Properties predicted by machine learning for possibly hypothetical materials

ML-r2SCAN with HSE06 band edges gives a lanthanum monogermanide/zinc oxide (000-1) stack (remark: this method failed a lab check) an electron barrier of -0.03 eV.
ML-hybrid DFT (HSE06) predicts that iridium chromium sulfide (IrCrS2) (space group P6_3/mmc, no. 194) has a predicted band gap of 0.00 eV.